ML-r²SCAN+rVV10 predicts that CdGeAsP (space group R3, #146) (at T = 300 K) has a κL (isotopically pure) of 7.6 W/m·K.
ML-r²SCAN+rVV10 predicts that RbErCdTe3 (space group Cmcm, #63) has a κL (avg., isotopically pure, 300 K, r2SCAN-BTE) of 1.02 W/m·K.
ML-r²SCAN predicts that RbKPdN2 (space group C2/m, #12) (temperature: 300) has a κL (avg., isotopically pure, 300 K, r2SCAN-BTE) of 2.40 W/m·K.
ML-r²SCAN predicts that Ba2SrMoO6 (space group I4/m, #87) has a κL (avg., isotopically pure, 300 K, r2SCAN-BTE) of 1.03 W/m·K.
ML-r²SCAN gives K3CuO4 (space group P-1, #2) (at T = 300 K) a κL (isotopically pure) of 1.64 W/m·K.
ML-r²SCAN gives Sr2ZrTiO6 (space group Fm-3m, #225) (at T = 300 K) a κL (isotopically pure) of 4.1 W/m·K.
ML-r²SCAN predicts that Y2LuSbO7 (space group Imma, #74) (at T = 300 K) has a κL (isotopically pure) of 2.18 W/m·K.
ML-r²SCAN+U predicts that ZnMn(CO3)2 (space group R-3, #148) (at T = 300 K) has a κL (isotopically pure) of 5.5 W/m·K.